Properties predicted by machine learning for possibly hypothetical materials (not first-principles results)

RhSn on Cd2SeTe(110) / ML-r2SCAN with HSE06 band edges (remark: this method failed a lab check) / E_c − E_F at the interface 0.0 eV